Crystal, Symmetry, Method, Electron effective mass [electron masses]
tetragonal K12Sc3TlF24, P4_2/n, ML-r²SCAN, 1.86